ML-r2SCAN gives the (011) surface of Ga2HfO5 (space group Cmcm, No. 63) (from the bulk band edges) an IP of 7.3 eV.

ML-r2SCAN+rVV10 with HSE06 band edges gives MgAs4(100) on top of cubic CdS(110) a band offset VBM(MgAs4) − VBM(CdS) of 1.4 eV.

ML-r2SCAN+U+rVV10 predicts that the (110) surface of Cs3CdF5 (space group I4/mcm, No. 140) (from the bulk band edges) has an IP of 5.9 eV.

ML-r2SCAN predicts that the (010) surface of NaBeB3O6 (space group Pna21) (from the bulk band edges) has an IP of 7.7 eV.

ML-r2SCAN predicts that non-crystalline Si28.1B7Al1.8O50.5N12.6 (remark: a learned potential made the glass) has a low-frequency dielectric constant of 4.5.

ML-r2SCAN gives Mn6VNbTe8 (space group P-4m2, No. 115) a compression modulus of 25 GPa.

ML-r2SCAN+D3 predicts that non-crystalline gallium-germanium-sulfur (12 at.% Ga, 11 at.% Ge and 77 at.% S) (remark: a learned potential made the glass) has an estimated gap without tail states of 1.9 eV.

ML-r2SCAN predicts that ScPt4Al3 (space group R-3m) has an ωp of 5.5 eV.

ML-HSE06 + spin-orbit coupling predicts that the junction between In0.375Ga0.625As0.125Sb0.875 and In0.125Al0.25Ga0.625As0.3125P0.6875, coherently strained to (001)-oriented GaAs (remark: this method failed a lab check) has a band offset CBM(In0.125Al0.25Ga0.625As0.3125P0.6875) − CBM(In0.375Ga0.625As0.125Sb0.875) of 0.3 eV.

ML-r2SCAN+rVV10 gives Cu(SCN)2 (space group P-1, No. 2) a shear modulus G of 9 GPa.

ML-r2SCAN+rVV10 predicts that a film of TiSe2(0001) on NiAl(110) (remark: this method failed a lab check) has an interface separation energy of 0.8 J m-2.

ML-r2SCAN predicts that a neutral S monovacancy in Ba2YAlS5 (space group P-1, No. 2) (S-rich conditions) has a formation enthalpy of 4.1 eV.

ML-r2SCAN predicts that Sr2Hf2Zn5Ge2 (space group Amm2) has an ωp of 2.8 eV.

ML-r2SCAN predicts that the (013) surface of Fe2TaW3O12 (space group P-1, No. 2) has an E_vac − EF of 4.6 eV.

ML-r2SCAN gives the interface between La3Sn7 and SiGe(001) an interfacial energy of 0.4 J m-2.

ML-r2SCAN predicts that the interface between Pd2Si and GaSb(001) has an interfacial energy of 0.6 J m-2.